Estimates, from a fitted model

Columns: ML-estimated band-gap energy [electron-volts]; ML-estimated enthalpy of formation [eV/atom]
In2Al2BaO7: 3.89 -2.8
KTaS2O7: 4.44 -2.1
In2TbClS4: 1.96 -1.4
Na0.73Li0.27F: 11.26 -3.0
Mn0.08Fe0.92S1.33: 0.57 -0.58
Zn0.52Hg0.48Se: 0.82 -0.53
Nb0.1Cr0.9P3O9: 3.49 -2.4
PbCl: 1.69 -0.9
HgCu2GeSe2S2: 1.11 -0.34
Mg3S2Se: 4.74 -1.7
BiCs: 0.21 -0.49
Mg2SiS4: 4.27 -1.4
CuC4N10Li10Br2: 2.98 -0.64
AlAs0.3P0.7: 2.23 -0.76
Ba3Gd0.6Dy1.4O5H2 [I4/mmm]: 3.67 -2.7
Yb0.95Y0.05ClO: 5.03 -3.4
Ta2Rb3PS11: 2.25 -1.0
HgCs2S2: 3.31 -1.0
Mn0.95Fe0.05Te: 1.62 -0.52
CdCu2GeO4: 1.54 -1.2
FeRe1.99I0.01O8: 2.11 -1.6
Cu2MgGeSe4: 1.61 -0.59
Na3SmAs2S8: 2.24 -1.0
Cs2Ti0.3Sn0.7I6: 1.04 -1.1